Estimates, from a fitted model

# ML-estimated band gap [eV]; ML-estimated Debye characteristic temperature [K]; ML-estimated volume per atom [Å^3]
Ag₂Ga₀.₇₅In₀.₂₅AlTe₄ is 1.65 181 29.9
CuTiSiO₅ is 2.87 565 11.06
Mg₂Ti₃S₈ is 0.92 377 19.50
BaLa₂Zn₀.₃Mg₀.₇O₅ is 4.88 391 14.95
Mo₀.₉₁Nb₀.₀₉S₂ is 1.69 315 17.71
La₄Nb₂Ni₂Pb₃O₁₈ is 2.46 359 13.35
CoBi(TeO3)3 is 2.89 269 14.73
NaInSnSe₄ (space group P2₁/c, #14) is 1.97 153 30.0
Ag₂Cd₃Se₄ is 1.22 170 25.9
Tl₄Si₃S₆O₆ is 2.70 205 21.3
CuBi(GeSe₃)₂ is 1.15 185 25.0
KInO₂ is 3.81 415 14.34
Sr₃AsS₄Br is 2.74 245 26.6
Sm₀.₂Gd₀.₈F₃ is 8.46 342 13.21
Ga₀.₇₅Al₀.₂₅AsO₄ is 5.28 345 13.56
TlTb₂Ag₃Se₅ is 1.41 188 24.9
Sr₂.₄Ba₀.₆Sb₂ZnO₉ is 4.00 398 13.39
Rb₀.₂₇₉Cu₀.₁₈₆In₀.₄₃Ge₀.₅₆₅S₂ (space group I4̄2d, #122) is 2.37 224 24.8
In₀.₇Ga₁.₃HgSe₄ is 1.81 192 26.2
Tl₂Ni₃Hg₃S₇ is 1.33 169 21.2
CoSrSe2O6 is 3.39 314 14.75
WN₂O₂Br₄ is 2.07 132 24.8
CsCdCFO₃ is 4.98 270 16.01
CdS₀.₉₅Te₀.₀₅ is 2.29 212 25.4
KCuBr₃ (space group C222₁, #20) is 1.79 140 28.4
GeCdHgSe4 is 1.55 180 26.2
Cs₂Sn₂H₃I₃ (space group Pm3̄m, #221) is 2.59 120 32.9
LiTa₃(SbO₃)₄ is 3.41 319 14.70
BaLi₂SiSe₄ is 3.21 232 24.9
Cs₃.₉₈Na₀.₀₂HgSe₄HO₀.₅ is 1.76 114 35.1
Al₀.₈In₀.₂As₀.₇₅Sb₀.₂₅ is 1.70 320 25.1
SbPb3I2O2F3 is 2.60 144 22.7